Estimates from a network trained on simulations for materials that may not exist:

The H_{i} defect in cubic magnesium selenide in F-43m was studied in ML-r2SCAN+rVV10, against HSE06's band edges, where its trap depth of the deepest defect level, relative to the nearest band edge equals 1.66 eV.

Within ML-DFT-r2SCAN, monoclinic MgZnSnIrSbO8 in P21 is found to have a minimum lattice thermal conductivity κ_min of 1.31 W/(m·K).

CoSn(10-10)/hexagonal lanthanum(0001) was studied in ML-r2SCAN+rVV10, where its ΔΦ (CoSn relative to La) equals 1.02 eV.

TaRhNi in Imm2 was studied in ML-DFT-r2SCAN, where its wavelength at the reflectance minimum equals 576 nm.